# Output of a DFT surrogate for possibly hypothetical materials

BiZnO2Cl (P4mm) was studied in ML-DFT-r2SCAN, where its modulus of rigidity equals 26.8 GPa.
Within ML-r2SCAN+rVV10, CaYAsS (R3m) is found to have a modulus of rigidity of 47.9 GPa.
Sc3RhO6 (Ia-3) was studied in ML-DFT-r2SCAN, where its modulus of rigidity equals 76 GPa.
GdY12Al4Cu10 (Pmn21) was studied in ML-DFT-r2SCAN, where its modulus of rigidity equals 30.8 GPa.